Estimated by a model fitted to DFT

surrogate r2SCAN+rVV10 run on Im-3m Mo (110)/Cmc21 Cs2Se3 (110) (remark: this method failed a lab check: work of separation) finished: work per unit area to separate the interface into two free surfaces = 1.8 J/m2
surrogate r2SCAN+rVV10 run on P63/mmc Be (0001)/Fm-3m Rb2O (100) (remark: this method failed a lab check: work of separation) finished: work per unit area to separate the interface into two free surfaces = 0.6 J/m2
surrogate r2SCAN+rVV10 run on Fm-3m Rh (111)/P4/nmm LaOBr (001) (remark: this method failed a lab check: work of separation) finished: work per unit area to separate the interface into two free surfaces = 0.5 J/m2
surrogate r2SCAN+rVV10 run on I4/mcm Ta2Si (101)/Cmcm ScSi (001) finished: work per unit area to separate the interface into two free surfaces = 3 J/m2
surrogate r2SCAN+rVV10 run on Fm-3m LiCl(100) on Fm-3m NiO(100) finished: work per unit area to separate the interface into two free surfaces = 0.5 J/m2
surrogate r2SCAN+rVV10 run on P-6m2 LiPd (0001)/Pm-3m Ti3AlN (110) finished: work per unit area to separate the interface into two free surfaces = 4.1 J/m2
surrogate r2SCAN+rVV10 run on Pm-3m SrTiO3 (100)/I-42d AgAlS2 (101) finished: work per unit area to separate the interface into two free surfaces = 0.9 J/m2
surrogate r2SCAN+rVV10 run on Fm-3m ThN (100)/P63/mmc Dy (0001) finished: work per unit area to separate the interface into two free surfaces = 2.2 J/m2
surrogate r2SCAN+rVV10 run on P6/mmm YGa2 (10-11)/Fm-3m Ag (110) finished: work per unit area to separate the interface into two free surfaces = 2.1 J/m2
surrogate r2SCAN+rVV10 run on P-3m1 Ta2C (0001)/P4/mmm TiAlN2 (001) [rock salt (100)] finished: work per unit area to separate the interface into two free surfaces = 3 J/m2
surrogate r2SCAN+rVV10 run on Fm-3m NdTe(100) on Fm-3m ZrB12(100) finished: work per unit area to separate the interface into two free surfaces = 2 J/m2
surrogate r2SCAN+rVV10 run on P21212 Pd7Se4 (110)/P6/mmm NbAu2 (10-11) finished: work per unit area to separate the interface into two free surfaces = 2.8 J/m2
surrogate r2SCAN+rVV10 run on P42/mnm RuO2 (100)/P63/mmc MoS2 (0001) (remark: this method failed a lab check: work of separation) finished: work per unit area to separate the interface into two free surfaces = 0.3 J/m2
surrogate r2SCAN+rVV10 run on Pna21 BiInO3(010) on F-43m NbFeSb(110) finished: work per unit area to separate the interface into two free surfaces = 2.4 J/m2
surrogate r2SCAN+rVV10 run on I4/mmm NbGa3 (101)/I-4 Ti3Ge (110) finished: work per unit area to separate the interface into two free surfaces = 3.5 J/m2
surrogate r2SCAN+rVV10 run on Fm-3m Co (111)/Fm-3m HfB12 (100) finished: work per unit area to separate the interface into two free surfaces = 4.6 J/m2
surrogate r2SCAN+rVV10 run on Fm-3m ZrO2 (111)/I41/amd CaCrO4 (100) finished: work per unit area to separate the interface into two free surfaces = 1 J/m2
surrogate r2SCAN+rVV10 run on Fm-3m Rh2P (100)/C2/m Pt3Si (110) finished: work per unit area to separate the interface into two free surfaces = 4.1 J/m2
surrogate r2SCAN+rVV10 run on Pm-3m NiAl (110)/Cmce Ga (111) finished: work per unit area to separate the interface into two free surfaces = 2.2 J/m2
surrogate r2SCAN+rVV10 run on P42/mnm MoO2 (100)/Pm-3m PdCu3 (100) finished: work per unit area to separate the interface into two free surfaces = 1.3 J/m2
surrogate r2SCAN+rVV10 run on Pm-3m CoGa(110) on Fm-3m MgSe(100) (remark: this method failed a lab check: work of separation) finished: work per unit area to separate the interface into two free surfaces = 0.7 J/m2
surrogate r2SCAN+rVV10 run on Pmmn Ag3Sn (100)/P63/mmc NbSe2 (0001) finished: work per unit area to separate the interface into two free surfaces = 0.9 J/m2
surrogate r2SCAN+rVV10 run on film of Nb (110) on NbN (110) (rock salt type) (remark: this method has passed no lab check, and failed one on pairs that react) finished: reversible work per unit area to separate the interface into two free surfaces = 4.1 J/m2
surrogate r2SCAN+rVV10 run on Pm-3m LiTl (110)/Pnma Ni2Si (100) finished: work per unit area to separate the interface into two free surfaces = 2.1 J/m2
surrogate r2SCAN+rVV10 run on Pm-3n V3Sn (110)/Im-3m Na (110) finished: work per unit area to separate the interface into two free surfaces = 1.2 J/m2
surrogate r2SCAN+rVV10 run on F-43m GaN (111)A/R-3m NaRhO2 (0001) finished: work per unit area to separate the interface into two free surfaces = 1.2 J/m2
surrogate r2SCAN+rVV10 run on P63/mmc InSe(0001) on I222 Ag2BaSnS4(100) finished: work per unit area to separate the interface into two free surfaces = 0.3 J/m2
surrogate r2SCAN+rVV10 run on Pnma SrZrO3(010) on C2/m Ga2O3(100) finished: work per unit area to separate the interface into two free surfaces = 2 J/m2
surrogate r2SCAN+rVV10 run on Pm-3m SrMg(100) on Fd-3m Ge(110) (remark: this method failed a lab check: work of separation) finished: work per unit area to separate the interface into two free surfaces = 2 J/m2
surrogate r2SCAN+rVV10 run on Fm-3m Ni (111)/Pm-3m SrTiO3 (100) (remark: this method failed a lab check: work of separation) finished: work per unit area to separate the interface into two free surfaces = 1.5 J/m2
surrogate r2SCAN+rVV10 run on P21/m HfTe3 (001)/Cmcm Hf3AlN (021) finished: work per unit area to separate the interface into two free surfaces = 1.8 J/m2
surrogate r2SCAN+rVV10 run on Pna21 MgGeN2(010) on Pmc21 InGaN2(010) [wurtzite (10-10)] finished: work per unit area to separate the interface into two free surfaces = 1.8 J/m2